Note: every value here is a machine-learned estimate of the named method's result; none was calculated or measured. Some random noise has been added.

Here the segregation energy for S substituting for Si at an interface site in the HfRu (relaxed from COD 1538250)/Si(110) stack (remark: an idealized interface) is given by estimated r2SCAN as about -1.8 eV.
The segregation energy (negative when the best interface site is more stable than a site inside the semiconductor) for substitutional S on the Si site placed at the PtSn₂-on-Si(001) interface (remark: an idealized interface), according to estimated r2SCAN, is about -1.9 eV.
Estimated r2SCAN minimum segregation energy (interface minus semiconductor interior, at the most favourable site) for an interface between amorphous SrO and SiGe(001) containing an extra Li atom between lattice sites (remark: an idealized interface; a learned potential made the glass): -2.1 eV.
The dopant segregation energy (best interface site relative to the semiconductor interior, negative if the interface is preferred) obtained with estimated r2SCAN for Zn on a host lattice site located at the Ge(111)/Cr₃Ge (A15) boundary (remark: an idealized interface) is -0.8 eV.
As for the Li (bcc)/Si(111) heterointerface hosting the Hf interstitial (remark: an idealized interface), the dopant segregation energy (positive if the dopant prefers the semiconductor interior to every interface site) with estimated r2SCAN comes out at -0.7 eV.
The value we adopt for the estimated r2SCAN segregation energy (final minus initial energy as the dopant leaves the semiconductor interior for the best interface site) of In substituting for Si located at the Si(110)/ScCo (relaxed from COD 1523971) boundary (remark: an idealized interface) is about -1.0 eV.
The value we adopt for the estimated r2SCAN minimum segregation energy (interface minus semiconductor interior, at the most favourable site) of interstitial Pd at the YSb (rock salt)/Ge(001) interface (remark: an idealized interface) is -1.61 eV.
The short answer is that the estimated r2SCAN energy of segregation (dopant at the optimal interface site minus dopant in the semiconductor) for one Li atom in an interstitial position located at the SiGe(110)/Gd₃Si₅ boundary (remark: an idealized interface) is about -0.8 eV.
With the estimated r2SCAN functional, the interface segregation energy (lowest-energy interface site minus semiconductor bulk site) for B substituting for Si at the interface that SiGe(001) forms with HfGe (FeB type) (remark: an idealized interface) works out to about -0.8 eV.
Property: interface segregation energy; system: the amorphous Y₂O₃/Si(001) interface with interstitial N (remark: an idealized interface; a learned potential made the glass); estimated r2SCAN value: about -2.14 eV.
We report the estimated r2SCAN interfacial dopant segregation energy for one Na atom in an interstitial position at the buried interface of Sc₃Si₅ (AlB2 type with ordered vacancies)-covered SiGe(110) (remark: an idealized interface) as -1.13 eV.
Note on the ZrCr₂/Si(001) interface with the Sn-on-Si substitution (remark: an idealized interface): interface segregation energy with estimated r2SCAN is 0.02 eV.
Using estimated r2SCAN, we find that the dopant segregation energy (best interface site relative to the semiconductor interior, negative if the interface is preferred) for S occupying one Si site at the interface of amorphous Zr₀.₉Al₀.₁O₁.₉₅ on Si(001) (remark: an idealized interface; a learned potential made the glass) is about -1.00 eV.
Method: estimated r2SCAN; property: segregation energy (negative when the best interface site is more stable than a site inside the semiconductor); structure: Sb on the Si sublattice placed at the YTe (relaxed from COD 9008769)-on-Si(111) interface (remark: an idealized interface); value: -1.9 eV.
Within estimated r2SCAN, the interface segregation energy for substitutional In on the Si site located at the SiGe(001)/Pd₂Ge (Fe2P type) boundary (remark: an idealized interface) comes to about -1.3 eV.
The estimated r2SCAN prediction for the segregation energy (dopant energy at the best interface site minus that inside the semiconductor) of an extra Ni atom between lattice sites at the boundary between Ge(110) and a film of ZrPt₃ (remark: an idealized interface) is -1.3 eV.
